Rh4IrV5 (P4/mmm); ML-DFT-r2SCAN; 12 component of the elastic stiffness tensor in Voigt notation: 101 GPa
amorphous Mn47Si32Ba21 oxide; ML-r2SCAN with HSE06's shift (remark: a learned potential made the glass; this method failed a lab check); n(633 nm): 1.842
Re4VN3 (P63/mmc); ML-DFT-r2SCAN; energy of the lowest non-ferromagnetic order relative to the ferromagnetic state: -10 meV per magnetic atom
CoKB3O6 (C2221); ML-DFT-r2SCAN; B: 38 GPa
Pd3IrNiZnSc5Mg (R3m); ML-DFT-r2SCAN (remark: probably metallic, and in good metals electrons carry most of the heat); lower limit of lattice thermal conductivity: 0.790 W m-1 K-1
SnRh2ZrSb2 (P-42m); ML-DFT-r2SCAN; interband ε2 at 3 eV: 16.9
CuPt3Mg2 (Cmmm); ML-DFT-r2SCAN; interband ε2 at 2 eV: 16.2
Bi8Cu3Dy4 (P-4m2); ML-DFT-r2SCAN; electronic DOS g(EF): 0.338 per eV per atom
CuMg3Ba2 (R-3m); ML-DFT-r2SCAN; interband ε2 at 5 eV: 2.65
CoIr2TiLa (I-4m2); ML-DFT-r2SCAN; worst-axis ρ0λ: 28.1 ×10⁻¹⁶ Ω m²
AgTaBi2 (P4/mmm); ML-DFT-r2SCAN; interband ε2 at 1 eV: 29.7
Ca2NbPt3Ge4 (Imm2); ML-DFT-r2SCAN; −ε1/ε2 at 633 nm: 0.04
FePt2Na (P4/mmm); ML-DFT-r2SCAN; MFA critical temperature Tc: 756 K
Ir2Cd2CaSi2 (R-3m); ML-DFT-r2SCAN; R(550 nm): 51.1 %
MgPd5Mn4 (Pmmm); ML-DFT-r2SCAN; V/N: 14.9 Å^3/atom
Sr2CuSiNi6Sn6 (Immm); ML-DFT-r2SCAN; interband ε2 at 0.5 eV: 67